Note: every value here is a machine-learned estimate of the named method's result; none was calculated or measured. Some random noise has been added.

[ML-predicted hybrid DFT (HSE06)] The complex binding energy (positive = bound) for neutral pair from neutral constituents for a complex of the niobium interstitial and a fluorine atom occupying an oxygen lattice site in ceria (CeO₂) is 0.47 eV.
In this work, the complex binding energy (neutral defects, positive means attraction) for a vacancy of Ge next to interstitial Ni in alpha-quartz GeO2 (P3121) at the ML-predicted hybrid DFT (HSE06) level is about 8.18 eV.
Estimated E_bind (positive = bound) for neutral pair from neutral constituents for the complex formed by the Nb interstitial and the Ag interstitial (Nb_i–Ag_i) in CdTe (cadmium(II) telluride) (ML-predicted hybrid DFT (HSE06)): about 0.61 eV.
According to ML-predicted hybrid DFT (HSE06), the pairing energy (neutral pair from neutral constituents, positive if bound) for Se on N's site next to interstitial Na in h-BN (P63/mmc) equals about 0.3 eV.
We report the ML-predicted hybrid DFT (HSE06) pair binding energy (isolated defects minus complex) for neutral pair from neutral constituents for a Tiᵢ-P_O pair in hafnon (HfSiO₄) as 5.1 eV.
For the selenium-hafnium pair (Se_N–Hf_i) in beta-Si3N4, the binding energy (positive if they attract) (between neutral defects) expected from ML-predicted hybrid DFT (HSE06) is about 0.0 eV.
Property: binding energy (energy released when two neutral defects form a neutral pair); system: magnesium substituting for Mo and tin at a site normally held by Mo on neighbouring sites in monolayer MoSe2; ML-predicted hybrid DFT (HSE06) value: 0.9 eV.
Turning to Br on As's site next to interstitial Al in cubic BAs (F-43m), the ML-predicted hybrid DFT (HSE06) binding energy (positive if they attract) (between neutral defects) amounts to 0.6 eV.
[ML-predicted hybrid DFT (HSE06)] The E<sub>b</sub> (neutral pair from neutral constituents, isolated defects minus complex) for a vacant tellurium site paired with palladium in an interstitial position (Va<sub>Te</sub>–Pd<sub>i</sub>) in zinc telluride (F-43m, #216) is 2.42 eV.
We consider a defect pair of sulfur at the oxygen position and boron at the hafnium position (SO–BHf) in zircon-type HfSiO₄, for which the ML-predicted hybrid DFT (HSE06) E_b (> 0 is attractive) for neutral defects is 2.6 eV.
